Approximate values from a learned model for materials that may not exist

According to ML-r2SCAN with HSE06 band edges, a substitutional Br impurity at the O site (BrO) in Na<sub>2</sub>Sc<sub>7</sub>H<sub>12</sub>IO<sub>9</sub> (P-1) (remark: further charges may be stable) has a (+/0) charge transition level above the VBM of 2.92 eV. At the ML-r2SCAN with HSE06 band edges level, a substitutional F impurity at the O site (FO) in α-BaHf(PO<sub>4</sub>)<sub>2</sub> (remark: further charges may be stable) shows a (+/0) charge transition level above the VBM of 4.64 eV. At the ML-r2SCAN with HSE06 band edges level, a substitutional N impurity at the S site (NS) in InS (indium(II) sulfide) (Pnnm) (remark: further charges may be stable) shows a (+/0) charge transition level above the VBM of 0.37 eV. According to ML-HSE06, a N vacancy defect (VN) in Sr<sub>6</sub>Si<sub>2</sub>NH (P2<sub>1</sub>/c) (remark: further charges may be stable) has a (+/0) charge transition level above the VBM of 1.07 eV.